ML estimates (not first-principles results)

crystal  theory  remark  estimated E_g including tail states [eV]
a-Si-Y-La-O-N (cation ratio Si:Y:La = 76:19:5, N/(N+O) = 0.05)  ML-HSE06 hybrid DFT  a learned potential made the glass  5.24